The ML-estimated Debye temperature of Mg₇Sc₂ is 264 K at ambient temperature. The ML-estimated lattice part of the thermal conductivity of Sc7Te is 6.0 W/mK at ambient temperature. The ML-estimated band gap of Ga₁.₈Co₀.₂O₃ is 4.51 eV at ambient temperature. The ML-estimated highest phonon frequency of Lu5InS9 is 336 cm⁻¹ at ambient temperature. The ML-estimated band gap of GaNdTe₃ is 0.71 eV at ambient temperature. The ML-estimated band gap of Li₂NiSe₈ is 0.49 eV at ambient temperature. The ML-estimated band gap of Cr₂LuO₄ is 2.69 eV at ambient temperature. The ML-estimated volume per atom of Ge₀.₄₉Sn₀.₅₁Sb₆Te₁₀ is 31.3 Å³ per atom at ambient temperature. The ML-estimated unit-cell parameter a of LiAs4ClO6 [P6/mmm] is 5.71 Å at ambient temperature. The ML-estimated c-axis lattice constant of BNdO₅Sn (P3₁) is 5.28 ångströms at ambient temperature. The ML-estimated band gap of La₁.₉₉Mn₀.₀₁O₂S is 5.07 eV at ambient temperature. The ML-estimated electron affinity E_A of CsI₃Te is 3.45 eV at ambient temperature.